Machine-learning estimates for possibly hypothetical materials:

ML-r2SCAN with HSE06 band edges run on Sc2Pt on ZnO (0001) (remark: this method failed a lab check) finished: n-SBH = -0.4 eV
an ML model of a dielectric-dependent hybrid+SOC run on NaTaO3/NaSbO3 heterojunction, pseudomorphic on Y0.5Bi0.5Sc0.5Lu0.5O3(001) (remark: this method failed a lab check) finished: valence band step from NaSbO3 to NaTaO3 = 0.4 eV